At the ML-DFT-r2SCAN level, La2OS2 (Pnma, orthorhombic) (300 K) shows a median heat-carrier speed of 2.21 km s⁻¹.
According to ML-DFT-r2SCAN, Na2O2 (P-62m, hexagonal) (300 K) has a median heat-carrier speed of 3.31 km s⁻¹.
According to ML-r²SCAN+rVV10, MnMg4Se4S (I-4, tetragonal) (300 K) has a median heat-carrier speed of 2.42 km s⁻¹.
According to ML-DFT-r2SCAN, Ag2CaP4O12 (P4/nbm, tetragonal) (300 K) has a median heat-carrier speed of 2.09 km s⁻¹.